ML-HSE06+SOC predicts that the interface of In₀.₃₁₂₅Ga₀.₆₈₇₅As₀.₄₃₇₅Sb₀.₅₆₂₅ with AlSb₀.₅₆₂₅As₀.₄₃₇₅ on GaAs₀.₅Sb₀.₅(001) (remark: this method failed a lab check) has an Ev(first layer) - Ev(second layer) of 0.57 eV.

ML-r²SCAN+rVV10 predicts that BaNi3Se4 (P21/m) (remark: without LO-TO splitting) has a highest phonon wavenumber at q = 0 (without LO–TO splitting) of 294 cm⁻¹.

ML-HSE06 predicts that LaHoSiO4Te (Cm) (remark: 4f levels left out) has a predicted band gap Eg of 2.70 eV.

ML-r2SCAN gives the Ir₃Ag/amorphous ZrO₂ interface (remark: a learned potential made the glass) an unrelaxed interfacial separation energy per unit area of 1.18 J/m2.

ML-PBE0 gives a La substitutional on Gd in rhombohedral Gd₂VGaO₇ (gadolinium vanadium gallium oxide) (R3̄c, No. 167) (remark: further charges may be stable) a (0/+1) defect level above the top of the valence band of 0.67 eV.

ML-HSE06+SOC gives the interface of In₀.₁₈₇₅Al₀.₁₂₅Ga₀.₆₈₇₅As with In₀.₃₁₂₅Al₀.₅₆₂₅Ga₀.₁₂₅As on Ge(110) (remark: this method failed a lab check) an Ec(second layer) - Ec(first layer) of 0.16 eV.

ML-r²SCAN on a learned potential's paths predicts that Ba vacancy diffusion in cubic Ba₄Ra₈Pb₃O₁₈ (barium radium lead oxide) (P4̄3m, No. 215) (ion charge: 2, path: the easiest) has an Em of 1.48 eV.

ML-r2SCAN predicts that hexagonal ordered RhTi₀.₅Zr₂.₅ (P6̄m2, No. 187) has a ħω_p of 2.82 eV.

ML-r²SCAN+rVV10 with HSE06 band edges predicts that a film of hexagonal Ta₂GaC(0001) on cubic NaCl(110) (remark: this method failed a lab check) has an n-type Schottky barrier of 1.24 eV.

ML-r2SCAN gives the crystalline ScVN₂/amorphous ZrO₂ interface (remark: a learned potential made the glass) an unrelaxed interfacial separation energy per unit area of 2.07 J/m2.

ML-r2SCAN predicts that a (110)-oriented surface of cubic Sc₂CuIr intermetallic (Fm3̄m, No. 225) has an Ead of O using r²SCAN of -2.54 eV.

ML-r2SCAN gives Ta4RuC4 (I4/m) a predicted band gap Eg of 0.00 eV.